Estimates for ideal, clean interfaces

formula & method & remark & W_sep [J m⁻²] \\
\hline
Sr (001)/Al-ended Ti2AlN (0001) interface & ML-predicted r2SCAN+rVV10 & this method has passed no lab check, and failed one on pairs that react & 1.29 \\
trigonal SrMg2Sb2 (10-11)/trigonal BaMg2Bi2 (10-11) interface & ML-predicted r2SCAN+rVV10 & - & 1 \\
I41/amd Mo2N(100) on P42/mnm CoGa3(111) & ML-predicted r2SCAN+rVV10 & - & 2.8 \\
cubic BeSe (110)/cubic MgSe2 (110) interface & ML-predicted r2SCAN+rVV10 & - & 0.55 \\
Cd(0001) on N-ended Ti3AlN(111) (antiperovskite structure) & ML-predicted r2SCAN+rVV10 & this method has passed no lab check, and failed one on pairs that react & 1.5 \\
trigonal AlPO4 (0001)/trigonal SrGeTeO6 (0001) interface & ML-predicted r2SCAN+rVV10 & - & 1.96 \\
cubic YPt3 (110)/orthorhombic TlI (001) interface & ML-predicted r2SCAN+rVV10 & this method failed a lab check: work of separation & 1.58 \\
I4/mmm WSi2(001) on Pm-3n Nb3Sn(110) & ML-predicted r2SCAN+rVV10 & - & 4.96 \\
Fm-3m HgF2(111) on R-3c PrAlO3(0001) & ML-predicted r2SCAN+rVV10 & - & 2 \\
cubic ZrMo2 (111)/pyrite-type PdSb2 (100) interface & ML-predicted r2SCAN+rVV10 & - & 3.33 \\
bcc W (100)/cubic Ge (100) interface & ML-predicted r2SCAN+rVV10 & this method failed a lab check: work of separation & 3.59 \\
fcc Ac (110)/tetragonal LaOF (001) interface & ML-predicted r2SCAN+rVV10 & this method failed a lab check: work of separation & 0.91 \\
hexagonal TiB2 (10-12)/zircon-type ZrSiO4 (110) interface & ML-predicted r2SCAN+rVV10 & this method failed a lab check: work of separation & 1.35 \\
cubic Ca (111)/tetragonal Zr2Ni (110) interface & ML-predicted r2SCAN+rVV10 & - & 1.99 \\
Fm-3m Tl2PtCl6(100) on P42/mnm MgSb2O6(100) & ML-predicted r2SCAN+rVV10 & - & 0.25 \\
bcc Ra (110)/tetragonal ZnCN2 (110) interface & ML-predicted r2SCAN+rVV10 & this method failed a lab check: work of separation & 0.93 \\
NiAs-type RhTe (10-11)/hexagonal PbI2 (0001) interface & ML-predicted r2SCAN+rVV10 & this method failed a lab check: work of separation & 0.29 \\
R-3m PtCoO2(01-12) on I-42d AgInS2(110) & ML-predicted r2SCAN+rVV10 & this method failed a lab check: work of separation & 0.94 \\
cubic DyH2 (111)/monoclinic Ga2S3 (010) interface & ML-predicted r2SCAN+rVV10 & this method failed a lab check: work of separation & 1.11 \\
orthorhombic CoB (210)/hexagonal TlInS2 (10-12) interface & ML-predicted r2SCAN+rVV10 & this method failed a lab check: work of separation & 1.5 \\
I4/mmm MoSi2(001) on F-43m InAs(100) & ML-predicted r2SCAN+rVV10 & this method failed a lab check: work of separation & 1.66 \\
monoclinic TaSe3 (10-1)/cubic Ge (111) interface & ML-predicted r2SCAN+rVV10 & this method failed a lab check: work of separation & 0.57 \\
Td-WTe2 (001)/tetragonal Co2B (110) interface & ML-predicted r2SCAN+rVV10 & - & 1.79 \\
trigonal SrMg2N2 (0001)/cubic BP (111)B interface & ML-predicted r2SCAN+rVV10 & - & 2.93 \\